Values estimated by a neural network (not calculations).

ML-r2SCAN+rVV10 with HSE06 band edges run on ML SnSe in contact with Sb(0001) (remark: this method failed a lab check) finished: electron barrier = 0.89 eV
ML-r2SCAN+rVV10 with HSE06 band edges run on ML HfS2 in contact with Sb(0001) (remark: this method failed a lab check) finished: electron barrier = 0.24 eV
ML-r2SCAN+rVV10 with HSE06 band edges run on ML MoS2 in contact with TiN(110) (remark: this method failed a lab check) finished: electron barrier = 0.33 eV
ML-r2SCAN+rVV10 with HSE06 band edges run on ML WSe2 in contact with NiAl(110) (remark: this method failed a lab check) finished: electron barrier = 0.75 eV
ML-r2SCAN+rVV10 with HSE06 band edges run on monolayer PtTe2 on Re(10-10) (remark: this method failed a lab check) finished: electron barrier = 1.15 eV
ML-r2SCAN+rVV10 with HSE06 band edges run on ML HfS2 in contact with Ag(110) (remark: this method failed a lab check) finished: electron barrier = 0.23 eV
ML-r2SCAN+rVV10 with HSE06 band edges run on ML TiS3 in contact with Co(10-10) (remark: this method failed a lab check) finished: electron barrier = 0.14 eV
ML-r2SCAN+rVV10 with HSE06 band edges run on ML ZrSe2 in contact with Ta2Se (remark: this method failed a lab check) finished: electron barrier = 0.21 eV
ML-r2SCAN+rVV10 with HSE06 band edges run on ML PdS2 in contact with Bi(0001) (remark: this method failed a lab check) finished: electron barrier = 0.43 eV
ML-r2SCAN+rVV10 with HSE06 band edges run on ML ZrNCl in contact with In(101) (remark: this method failed a lab check) finished: electron barrier = 0.16 eV
ML-r2SCAN+rVV10 with HSE06 band edges run on ML PdSe2 in contact with TaC(100) (remark: this method failed a lab check) finished: electron barrier = 0.77 eV
ML-r2SCAN+rVV10 with HSE06 band edges run on ML HfSe2 in contact with In(101) (remark: this method failed a lab check) finished: electron barrier = 0.18 eV